Predictions of a model fitted to DFT for possibly hypothetical materials (not simulated directly):

intermetallic La5Au [P4/mmm, no. 123] was studied in ML-r2SCAN meta-GGA (remark: without LO-TO splitting), where its highest optical phonon frequency at Γ equals 117 1/cm.
Within ML-r2SCAN meta-GGA, the sodium indium selenide NaInSe2 [R-3m, no. 166] (remark: without LO-TO splitting) is found to have a highest optical phonon frequency at Γ of 207 1/cm.
Within ML-r2SCAN meta-GGA, YAg2AsSe4 [P2/m, no. 10] (remark: without LO-TO splitting) is found to have a highest optical phonon frequency at Γ of 197 1/cm.
Ge2TeS6 [P21/c] was studied in ML-r2SCAN+rVV10 (remark: without LO-TO splitting), where its highest optical phonon frequency at Γ equals 430 1/cm.
Within ML-r2SCAN meta-GGA, SnSb3Ir2 [P4/mbm] (remark: without LO-TO splitting) is found to have a highest optical phonon frequency at Γ of 214 1/cm.
C6H14N4O4S [C2/c, no. 15] was studied in ML-HSE06 hybrid DFT (remark: without LO-TO splitting), where its highest optical phonon frequency at Γ equals 3441 1/cm.
EuPdF6 [P-1] was studied in ML-r2SCAN meta-GGA (remark: without LO-TO splitting), where its highest optical phonon frequency at Γ equals 543 1/cm.
Ca3Al2N4 [Pnna] was studied in ML-r2SCAN meta-GGA (remark: without LO-TO splitting), where its highest optical phonon frequency at Γ equals 782 1/cm.